Rough figures, taken from calculations and perturbed at random

- monoclinic HfO2 [P21/c], nearest-neighbor pair of yttrium in place of one hafnium atom and a fluorine atom occupying an oxygen site: approximate HSE06 association energy for F_O(+1) + Y_Hf(-1) → F_O–Y_Hf(0) 0.19 eV